Machine-learning estimates, not calculations

ML-r2SCAN+rVV10 run on Hf2Te(001) [C2/m] on top of PrPt2(100) [Fd-3m] finished: work of separation = 1.97 J/m²
ML-r2SCAN+rVV10 run on P4/mmm FePt(101) on Cmc21 WP2(021) finished: work of separation = 2.45 J/m²
ML-r2SCAN+rVV10 run on NaHoS2(10-14) [R-3m] on top of BaSnO3(100) [Pm-3m] finished: work of separation = 1.88 J/m²
ML-r2SCAN+rVV10 run on Pnma MoO3(100) on P63/mmc SrCuAs(10-10) finished: work of separation = 0.84 J/m²
ML-r2SCAN+rVV10 run on Re(0001) on Al-ended Ti3AlC2(0001) (312 MAX structure) (remark: this method has passed no lab check, and failed one on pairs that react) finished: work of separation = 4.16 J/m²
ML-r2SCAN+rVV10 run on CaAg(001) [Cmcm] on top of CaGeN2(001) [I-42d] (remark: this method failed a lab check: work of separation) finished: work of separation = 1.88 J/m²
ML-r2SCAN+rVV10 run on Cu2ZnGeS4(001) [I-42m] on top of KLaO2(10-14) [R-3m] finished: work of separation = 0.91 J/m²
ML-r2SCAN+rVV10 run on Hf3Te2(001) [I4/mmm] on top of VTc(111) [Pm-3m] finished: work of separation = 1.96 J/m²
ML-r2SCAN+rVV10 run on Fe(100) [Im-3m] on top of Zr3O(10-11) [R-3c] finished: work of separation = 3.83 J/m²
ML-r2SCAN+rVV10 run on La(111) coating on YF3(001) (remark: this method failed a lab check: a work of adhesion's change between two substrates) finished: work of separation = 1.1 J/m²
ML-r2SCAN+rVV10 run on SrCaGe(001) [Pnma] on top of MgI2(0001) [P-3m1] finished: work of separation = 0.28 J/m²
ML-r2SCAN+rVV10 run on Al(100) [Fm-3m] on top of Ta2B(211) [I4/mcm] finished: work of separation = 3.76 J/m²
ML-r2SCAN+rVV10 run on HfSiS(001) [P4/nmm] on top of CuBS2(101) [I-42d] (remark: this method failed a lab check: work of separation) finished: work of separation = 0.56 J/m²
ML-r2SCAN+rVV10 run on SnSb2Te4(0001) [R-3m] on top of CaGeN2(001) [I-42d] finished: work of separation = 0.61 J/m²
ML-r2SCAN+rVV10 run on CoSi2(111) [Fm-3m] on top of SiTe2(10-10) [P-3m1] finished: work of separation = 1.34 J/m²
ML-r2SCAN+rVV10 run on GaP(100) [F-43m] on top of Cu2ZnGeSe4(001) [I-42m] finished: work of separation = 1.41 J/m²
ML-r2SCAN+rVV10 run on Pt2Si(112) [I4/mmm] on top of NdMg2(111) [Fd-3m] finished: work of separation = 3.34 J/m²
ML-r2SCAN+rVV10 run on MoN(10-10) [P63mc] on top of ZnSe(100) [F-43m] (remark: this method failed a lab check: work of separation) finished: work of separation = 1.39 J/m²
ML-r2SCAN+rVV10 run on Zr(0001) coating on ZrN(001) (remark: this method has passed no lab check, and failed one on pairs that react) finished: work of separation = 2.98 J/m²
ML-r2SCAN+rVV10 run on Sn(101) [I41/amd] on top of NdOBr(001) [P4/nmm] (remark: this method failed a lab check: work of separation) finished: work of separation = 0.25 J/m²
ML-r2SCAN+rVV10 run on IrO2(101) [P42/mnm] on top of GeTe(11-20) [R3m] (remark: this method failed a lab check: work of separation) finished: work of separation = 1.67 J/m²
ML-r2SCAN+rVV10 run on Pnma MoO3(100) on Fm-3m SrTe(100) finished: work of separation = 0.55 J/m²
ML-r2SCAN+rVV10 run on Fe(100) [Im-3m] on top of MoO2(101) [P42/mnm] finished: work of separation = 2.64 J/m²
ML-r2SCAN+rVV10 run on Fm-3m Yb(111) on P3121 AlPO4(0001) (remark: this method failed a lab check: work of separation) finished: work of separation = 2.17 J/m²
ML-r2SCAN+rVV10 run on Nb5Si3(101) [I4/mcm] on top of W5Si3(101) [I4/mcm] finished: work of separation = 4.84 J/m²
ML-r2SCAN+rVV10 run on V5Si3(110) [I4/mcm] on top of BeO(11-20) [P63mc] (remark: this method failed a lab check: work of separation) finished: work of separation = 1.52 J/m²
ML-r2SCAN+rVV10 run on Mo3Si(100) [Pm-3n] on top of LaPb3(111) [Pm-3m] finished: work of separation = 2.33 J/m²
ML-r2SCAN+rVV10 run on MoO2(10-1) [P21/c] on top of Nb(110) [Im-3m] finished: work of separation = 3.49 J/m²
ML-r2SCAN+rVV10 run on Fe(110) on LaScO3(010) (orthorhombic perovskite structure) (remark: this method failed a lab check: a work of adhesion's change between two substrates) finished: work of separation = 1.68 J/m²
ML-r2SCAN+rVV10 run on Sm2O2Se(01-11) [P-3m1] on top of PbI2(0001) [P63mc] [4H polytype] finished: work of separation = 0.15 J/m²
ML-r2SCAN+rVV10 run on FeNi3(100) [Pm-3m] on top of HfRu(100) [Pm-3m] finished: work of separation = 4.73 J/m²
ML-r2SCAN+rVV10 run on Nb5Si3(110) [I4/mcm] on top of ZrN(100) [Fm-3m] finished: work of separation = 2.5 J/m²